Provenance: each value below was estimated by a machine-learned model emulating the named method, and none was calculated or measured. Some random noise has been added.

ML-HSE06 | the 1NN complex of an interstitial Al atom with substitutional Cu on the Hf site in Hf0.5Zr0.5O2 in hafnia's polar orthorhombic form, with Hf and Zr in alternate (001) planes (remark: all defects neutral) | binding energy | 6.56 eV
For an extra Ag atom on the monolayer next to Sb substituting for W in monolayer WS2, we find the ML-HSE06 defect binding energy (pair and separate parts all uncharged, positive means bound) to be 1.8 eV.
The pairwise binding energy obtained with ML-HSE06 for monolayer MoS2 with the Sn_Mo substitutional defect sitting right next to a vacancy on the S sublattice (remark: all defects neutral) is about 2.5 eV.
Next is a complex of a vacancy left by a missing O atom and As substituting for O at nearest-neighbour separation in La2O3 (P-3m1), where ML-HSE06 puts the binding energy (drop in energy from two distant neutral defects to one neutral pair) at about 3.09 eV.
The ML-HSE06 pair stabilization energy (energy saved by combining two neutral defects into a neutral complex) for an added S atom on top of the layer and a single Ru adatom in adjacent positions in the monolayer WS2 lattice is about 3.1 eV.
If you need the defect binding energy (pair and separate parts all uncharged, positive means bound) for an interstitial Ni atom taken up by the Ga monovacancy in In0.5Ga0.5As, with In and Ga in alternate (001) planes (the real alloy is mostly random), ML-HSE06 gives 2.8 eV.
In ML-HSE06, the pair binding energy (energy of the isolated neutral defects minus that of the neutral pair) associated with Nb at an interstitial site immediately neighbouring P occupying one Mg site in rock-salt MgO is 8.1 eV.
Applied to a pair of adjacent defects in cubic BN comprising the Ti_i defect and a single Ca atom replacing B (remark: all defects neutral), ML-HSE06 gives the pairwise binding energy as 5.5 eV.
Entry for interstitial Ag next to the Y-on-B substitution in cubic BN: ML-HSE06 association energy (energy released on pairing, with all species neutral) = 1.4 eV.
The ML-HSE06 data give the neutral binding energy (referenced to the two isolated neutral defects, positive if pairing is favoured) for a single vanadium atom replacing Be immediately neighbouring N at a site normally held by O in wurtzite BeO as 7.8 eV.
When a defect pair in monolayer WS2 with an extra H atom on the monolayer next to the F_S substitutional defect (remark: all defects neutral) is treated with ML-HSE06, the defect-pair binding energy is about 1.7 eV.
At the ML-HSE06 level, the pairwise binding energy for a defect pair in fluorite CeO2 with the Co_Ce substitutional defect next to H at a site normally held by O (remark: all defects neutral) is 0.72 eV.
Turning to a vacancy on the Si sublattice in the first coordination shell of one La atom in place of a host Si atom in β-Si3N4, the ML-HSE06 neutral-pair binding energy amounts to 4.0 eV.
In the ML-HSE06 description of θ-Al2O3 containing Cd at a site normally held by Al and Te substituting for O as nearest neighbours, the binding energy (separated minus paired, all defects neutral) is about 1.7 eV.
Note that the ML-HSE06 complex binding energy (sum of the two neutral formation energies minus that of the neutral pair) for an interstitial N atom paired with the Cl-on-O substitution at nearest-neighbour distance in rhombohedral LaAlO3 is 3.3 eV.
Based on ML-HSE06, the pair binding energy (neutral charge states, negative if unbound) for Bi occupying one O site directly beside the Li_i defect in ZnO (P63mc) is estimated at about 0.9 eV.
We report the ML-HSE06 defect binding energy (pair and separate parts all uncharged, positive means bound) for a complex of the F interstitial and the Al_i defect at nearest-neighbour separation in In0.5Ga0.5As, with In and Ga in alternate (001) planes (the real alloy is mostly random) as 1.99 eV.
Within the ML-HSE06 approximation, the pairing energy (isolated neutral defects minus neutral pair, positive if bound) for a single Ti interstitial with substitutional Bi on the As site as its nearest neighbour in AlAs takes the value 0.5 eV.
